Approximate values: calculated results with some random noise added.

In the approximate HSE06+SOC description of P substituting for Si in atomic plane 3 of the interface between amorphous Ti0.50(Si,Ge)0.50 and Si0.5Ge0.5 (site 1, coordinated by 2 Ge and 2 Si, sample 1), the segregation energy relative to the bulk is -0.56 eV.
System: the As-doped a-Pt0.50Si0.50/Si contact (sample 3, dopant on Si site 1 in plane 4, with 4 Si neighbors); functional: approximate r2SCAN (VASP, relaxed, k points: 4, spin orbit: False); segregation energy relative to the bulk: about -0.89 eV.
Method: approximate r2SCAN (VASP, relaxed); property: segregation energy relative to the bulk; structure: a substitutional selenium dopant at the a-Ti0.50(Si,Ge)0.50-on-Si0.5Ge0.5 contact (wide sample 1, atomic layer 2, Si site 1, neighbouring atoms: 3 Ge and 1 Si); value: -1.37 eV.
The approximate HSE06+SOC value of the segregation energy relative to the bulk for the B-for-Si substitution in layer 1 of a-Ti0.50Si0.50/Si interface sample 10 (site 1, NN: 1 Ti + 4 Si) is about -0.9 eV.
Note that the approximate HSE06+SOC segregation energy relative to the bulk for the In-doped a-Ti0.50Si0.50/Si contact (sample 7, dopant on Si site 3 in plane 3, with 4 Si neighbors) is about -1.5 eV.
In the case of As at film void site 3 (neighbors Ti ×2, Si ×6) in a-Ti0.50Si0.50/Si contact stack sample #6, the segregation energy relative to the bulk from approximate HSE06 (Ansatz, unrelaxed) is 3.22 eV.
In the approximate HSE06+SOC description of the As-doped a-Mo0.33Si0.67/Si contact (sample 2, dopant on Si site 4 in plane 2, with 4 Si neighbors), the segregation energy relative to the bulk is about -1.2 eV.
The approximate HSE06 (Ansatz, unrelaxed) number for the segregation energy relative to the bulk of As substituting for Ge in plane 5 (site 3, 3 Ge and 1 Si neighbors) at the a-Ti0.50(Si,Ge)0.50/Si0.5Ge0.5 interface, sample 9 is about -0.2 eV.
[approximate HSE06 (VASP, unrelaxed)] The segregation energy relative to the bulk for the In-doped a-Mo0.33Si0.67/Si contact (sample 2, dopant on Si site 4 in plane 2, with 4 Si neighbors) is about -1.1 eV.
In approximate r2SCAN (VASP, relaxed), the segregation energy relative to the bulk associated with a-Ti0.50(Si,Ge)0.50/Si0.5Ge0.5 contact sample 21 with interstitial As in the film (site 2, neighbors: 2 Ti, 4 Ge, 2 Si) is about -1.3 eV.
Question: For Se_Si on the film side of the a-Ti0.50(Si,Ge)0.50/Si0.5Ge0.5 contact (wide sample 2, site 19, neighbors: 7 Ti + 1 Ge + 1 Si), what is the segregation energy relative to the bulk in approximate r2SCAN (VASP, relaxed, force limit: 0.01)? Answer: about -1.8 eV.
The approximate r2SCAN (VASP, unrelaxed, k points: 4) number for the segregation energy relative to the bulk of S for Ge in the film (site 6, with 7 Ti and 2 Si as neighbours) at a contact of amorphous Ti0.62(Si,Ge)0.38 on Si0.5Ge0.5, sample 4 is -2.6 eV.
If you need the segregation energy relative to the bulk for the a-Ti0.50Si0.50/Si contact with Si-site Sn in the film (wide sample #10, site #10, neighbors 4 × Ti, 3 × Si), approximate HSE06+SOC gives -0.25 eV.
When P for Si in plane 5 (site 1, with 4 Si as neighbours) at a contact of amorphous Hf0.50Si0.50 on Si, sample 2 is treated with approximate r2SCAN (VASP, relaxed), the segregation energy relative to the bulk is -0.24 eV.
If you need the segregation energy relative to the bulk for Sn substituting for Si in atomic plane 2 of the interface between amorphous Ti0.50(Si,Ge)0.50 and Si0.5Ge0.5 (site 1, coordinated by 1 Ge and 3 Si, sample 13), approximate r2SCAN (VASP, relaxed, k points: 4, spin orbit: False) gives about 0.1 eV.
